Surrogate-model predictions

## InN(0001)A (P63mc)/KPrO2(0001) (R-3m)
ML-r2SCAN+rVV10 results
work of separation: 0.93 J/m²

## TlInTe2(110) (I4/mcm)/Sr2Sn(001) (Pnma)
ML-r2SCAN+rVV10 results
work of separation: 1.19 J/m²

## Cr3C2(001) (Pnma)/SnSe(010) (Cmcm)
ML-r2SCAN+rVV10 results
remark: this method failed a lab check: work of separation
work of separation: 1.91 J/m²

## TaTe4(100) (P4/mcc)/LiGa(100) (Fd-3m)
ML-r2SCAN+rVV10 results
work of separation: 1.03 J/m²

## Al(110) (Fm-3m)/CoF2(110) (P42/mnm)
ML-r2SCAN+rVV10 results
remark: this method failed a lab check: work of separation
work of separation: 1.13 J/m²

## Fm-3m VH2(111) on 4H SiC(0001)A
ML-r2SCAN+rVV10 results
remark: this method failed a lab check: work of separation
work of separation: 3.39 J/m²

## P63/mmc GaS(0001) on P-62m CaAgP(0001)
ML-r2SCAN+rVV10 results
work of separation: 0.53 J/m²

## SrSi6N8(100) (Imm2)/SrMg2Bi2(10-11) (P-3m1)
ML-r2SCAN+rVV10 results
work of separation: 1.32 J/m²

## TiAlN2(001) (P4/mmm) [rock salt (100)]/HfTe5(010) (Cmcm)
ML-r2SCAN+rVV10 results
work of separation: 0.97 J/m²

## AlGaN2(010) (Pmc21) [wurtzite (10-10)]/NdN(100) (Fm-3m)
ML-r2SCAN+rVV10 results
work of separation: 1.5 J/m²

## NdCd(100) (Pm-3m)/ZrGe(010) (Pnma)
ML-r2SCAN+rVV10 results
work of separation: 2.46 J/m²

## KCl(110) (Fm-3m)/Te(10-10) (P3121)
ML-r2SCAN+rVV10 results
work of separation: 0.25 J/m²

## TiSi2(010) (Fddd)/PdTe2(0001) (P-3m1)
ML-r2SCAN+rVV10 results
work of separation: 1.33 J/m²

## MoP(0001) (P-6m2)/VN(100) (Fm-3m)
ML-r2SCAN+rVV10 results
work of separation: 4.04 J/m²

## YbHg(111) (Pm-3m)/Ti3B4(001) (Immm)
ML-r2SCAN+rVV10 results
work of separation: 2.06 J/m²

## MoO2(100) (P42/mnm)/HfO2(010) (Pbca)
ML-r2SCAN+rVV10 results
remark: this method failed a lab check: work of separation
work of separation: 3.18 J/m²